Values estimated by a neural network.

Q: What does an ML model of a dielectric-dependent hybrid + spin-orbit coupling give for the AgNbO<sub>3</sub>–LaAl<sub>x</sub>Sc<sub>1−x</sub>O<sub>3</sub> (x = 0.5) heterointerface, (001) orientation, at the in-plane lattice constant of SrTiO<sub>3</sub> (remark: this method failed a lab check)?
A: The conduction band discontinuity ΔE<sub>c</sub> (positive if higher in the second layer) is 3.25 eV.

Task: estimate the ML model of a dielectric-dependent hybrid + spin-orbit coupling result for the β-AlIn<sub>x</sub>Ga<sub>1−x</sub>O<sub>3</sub> (x = 0.25)–β-AlIn<sub>x</sub>Ga<sub>1−x</sub>O<sub>3</sub> (x = 0.5) heterointerface, (001) orientation, at the in-plane lattice constant of β-Al<sub>0.5</sub>Ga<sub>1.5</sub>O<sub>3</sub> (remark: this method failed a lab check).
Answer: conduction band discontinuity ΔE<sub>c</sub> (positive if higher in the second layer) -0.44 eV